orthorhombic ordered FrCs0.5Li1.5Cl3 in Pmmm; ML-r²SCAN+rVV10 shifted to the HSE06 gap; birefringence at 589 nm 0.0097